Formula; Symmetry; Method; Interband part of Im ε(ω) at a photon energy of 0.75 eV
LaSc₂Mg₃Rh₂Pt; No. 38; ML-r²SCAN; 57